Machine-learning estimates, not calculations

P42/mnm RuO2(100) on R32 Ni3Se2(10-11) by estimated r²SCAN+rVV10 → work of interfacial separation 1.07 J m-2
film of tetragonal ZrSiSe(001) on tetragonal AgGaTe₂(110) by estimated r²SCAN+rVV10 (remark: this method failed a lab check: work of separation) → work of interfacial separation 0.22 J m-2
TiN(001) on SiO2(100) (rutile structure) by estimated r²SCAN+rVV10 (remark: this method failed a lab check: a work of adhesion's change between two substrates) → work of separation (WoS) 0.58 J m-2
film of orthorhombic BaAg₂(011) on tetragonal AgInS₂(101) by estimated r²SCAN+rVV10 (remark: this method failed a lab check: work of separation) → work of interfacial separation 1.36 J m-2
film of hexagonal Co(10-11) on cubic YNiSb(110) by estimated r²SCAN+rVV10 (remark: this method failed a lab check: work of separation) → work of interfacial separation 2.72 J m-2
P63/mmc C(0001) on P42/nmc ZrO2(101) by estimated r²SCAN+rVV10 (remark: this method failed a lab check: work of separation) → work of interfacial separation 0.35 J m-2
film of tetragonal Ca₄As₂O(001) on trigonal Er₂O₂Se(0001) by estimated r²SCAN+rVV10 → work of interfacial separation 0.73 J m-2
film of cubic TbZn(111) on cubic ScAl₃(111) by estimated r²SCAN+rVV10 → work of interfacial separation 2.28 J m-2